ML-r2SCAN predicts that the (11-20) facet of Hf10Mn6In5Sb4 (hafnium manganese indium antimonide) in R3 has a surface energy of 1.45 J/m^2.